Formula & Symmetry & System & Theory & Result \\
\hline
SrZn2CrN4 & Pmn21 & at 300 K & ML-r2SCAN & lattice thermal conductivity 5 W/(m K) \\
Al3AsMg4Pd5 & P1, No. 1 & - & ML-r2SCAN & interband ε2 (3 eV) 11 \\